Estimates, from a fitted model

# ML-estimated Debye temperature [kelvin]; ML-estimated bulk modulus K [GPa]; ML-estimated formation enthalpy [eV atom⁻¹]; ML-estimated hardness [HV]; ML-estimated rigidity modulus [gigapascals]
intermetallic Fe0.85Cr0.15Cu | 368 140 0.12 286 57
Nb3Sb2 | 267 117 -0.36 476 55
intermetallic Au0.98Pd0.02 | 167 175 0.01 102 28.5
Ba3Ni6BiAs7 (barium nickel bismuth arsenide) | 230 65 -0.64 403 30.2
TiB1.94Ga0.06 | 1156 243 -1.06 2484 245
Rh5Co2 | 455 241 0.02 154 122
Gd3Al5S12 | 356 72 -1.75 394 36.8
MnCr2Se4 | 255 71 -0.76 325 28.1